formula; method; remark; density [g/cm³]
amorphous Ti81Bi16W3 oxide; ML-r2SCAN+rVV10; a learned potential made the glass; 5.05